Estimates from a network trained on simulations:

Calculations on ZnGe4Rh5 [P4/mmm] with ML-DFT (r2SCAN) yield a DOS at E_F of 0.387 per eV per atom.
With ML-DFT (r2SCAN), we obtain for the yttrium silicide Y3Si4 [Immm, No. 71] a DOS at E_F of 0.393 per eV per atom.
Calculations on the Th-Ni-Al compound ThNiAl2 [P2_1/m, No. 11] with ML-DFT (r2SCAN) yield a DOS at E_F of 0.501 per eV per atom.
Calculations on GaGe6RuSr2Zn4 [Cmcm, No. 63] with ML-DFT (r2SCAN) yield a DOS at E_F of 0.304 per eV per atom.
Calculations on Mn3NiOs3Pt9Zn12 [P-62m, No. 189] with ML-DFT (r2SCAN) yield a DOS at E_F of 0.330 per eV per atom.
Calculations on the Ca-Ag-Ga compound Ca2AgGa [Fm-3m, No. 225] with ML-DFT (r2SCAN) yield a DOS at E_F of 0.640 per eV per atom.
With ML-DFT (r2SCAN), we obtain for the Y-Co-Zn compound Y3Co2Zn [P4/mmm, No. 123] a DOS at E_F of 0.471 per eV per atom.
With ML-DFT (r2SCAN), we obtain for the barium iridium phosphide BaIrP3 [Pm-3m, No. 221] a DOS at E_F of 0.380 per eV per atom.
With ML-DFT (r2SCAN), we obtain for the Ca-Al-Bi compound Ca5Al2Bi [I4/mcm, No. 140] a DOS at E_F of 0.511 per eV per atom.
Calculations on WNi6Pd [P4/mmm] with ML-DFT (r2SCAN) yield a DOS at E_F of 0.540 per eV per atom.
With ML-DFT (r2SCAN), we obtain for the lanthanum iridium copper germanide La2IrCuGe4 [Amm2, No. 38] a DOS at E_F of 0.358 per eV per atom.
With ML-DFT (r2SCAN), we obtain for the Ba-In-Sn compound BaIn6Sn [Pmmn, No. 59] a DOS at E_F of 0.409 per eV per atom.
Calculations on the Nb-Ni-Al compound NbNiAl [Amm2, No. 38] with ML-DFT (r2SCAN) yield a DOS at E_F of 0.76 per eV per atom.
With ML-DFT (r2SCAN), we obtain for the strontium calcium oxide SrCa2O2 [P2_1/m, No. 11] a DOS at E_F of 0.176 per eV per atom.
With ML-DFT (r2SCAN), we obtain for In2La5Si4W4 [I4/mmm, No. 139] a DOS at E_F of 0.542 per eV per atom.
Calculations on the Ag-Au-Al-Ga compound AgAu3AlGa [I2_13, No. 199] with ML-DFT (r2SCAN) yield a DOS at E_F of 0.237 per eV per atom.
Calculations on the Co-Pd compound Co2Pd3 [C2/m, No. 12] with ML-DFT (r2SCAN) yield a DOS at E_F of 0.75 per eV per atom.
With ML-DFT (r2SCAN), we obtain for MnNiRhPt [Pmmm] a DOS at E_F of 0.73 per eV per atom.
Calculations on the Ti-Co-Mn compound Ti6Co16Mn7 [Fm-3m, No. 225] with ML-DFT (r2SCAN) yield a DOS at E_F of 0.588 per eV per atom.
Calculations on the Ca-Ni-Pt compound Ca2Ni2Pt [Immm, No. 71] with ML-DFT (r2SCAN) yield a DOS at E_F of 0.471 per eV per atom.
Calculations on the zirconium aluminum carbide Zr3Al4C6 [R-3m, No. 166] with ML-DFT (r2SCAN) yield a DOS at E_F of 0.141 per eV per atom.
With ML-DFT (r2SCAN), we obtain for the Ti-Ni-Hf compound TiNi2Hf3 [Fdd2, No. 43] a DOS at E_F of 0.80 per eV per atom.
With ML-r²SCAN+rVV10, we obtain for Se3TeTi2 [Pm, No. 6] a DOS at E_F of 0.248 per eV per atom.
With ML-r²SCAN+rVV10, we obtain for CaPt2Bi [R-3m] a DOS at E_F of 0.458 per eV per atom.